Estimates, from a fitted model

For each compound: ML-estimated high-frequency dielectric constant; ML-estimated characteristic Debye temperature [K]; ML-estimated forbidden gap [electron-volts]; ML-estimated hardness [gigapascals]; ML-estimated thermal conductivity [W/(m K)]
TlAlV2O8 = 4.1 401 2.76 6.9 2.92
LaPCl8 = 3.2 174 4.27 1.0 0.84
Na5.4K0.6CoS4 = 3.6 293 2.04 1.5 1.52
CN3 = 3.3 287 3.95 2.1 7.8
Zn2CaF6 = 2.1 394 8.75 2.5 3.61
FeBi6SeS9 = 13 192 0.63 1.3 0.78
P63/m Si3Al4 = 19 493 0.89 4.9 8.1
CsLaSe2 = 4.8 188 3.20 1.4 1.46